compound, symmetry, functional, remark, result
Cs4EuPAu9S9, P-1, ML-r2SCAN+rVV10, without LO-TO splitting, top zone-centre optical mode 457 cm^-1
ThH2Po, Pmmn, ML-r2SCAN meta-GGA, -, hole effective mass 0.38 m₀
Mn4Sc3Ge5, P4mm, ML-r2SCAN meta-GGA, -, bulk modulus B 86 GPa
Nb2Se3(10-1)/InGaP2(100) [zincblende (110)] interface, -, ML-r2SCAN+rVV10, this method failed a lab check, ideal work of separation (W_sep) 0.39 J/m2
amorphous Ti0.5Hf0.35Ta0.09Sr0.06O1.985, -, ML-r2SCAN+rVV10, a learned potential made the glass, elastic modulus (E) 121 GPa
Pnma Co2Si(100) on P-421m AgYTe2(001), -, ML-r2SCAN+rVV10 with HSE06 band edges, this method failed a lab check, n-type Schottky barrier height 0.61 eV
MgPd2, I4_122, ML-r2SCAN+rVV10, -, direction-averaged coefficient of linear thermal expansion (CLTE) at 300 K 12.5 10⁻⁶/K
Li2Ta9GaRu10, Cmcm, ML-r2SCAN meta-GGA, -, estimated band-gap energy 0.00 eV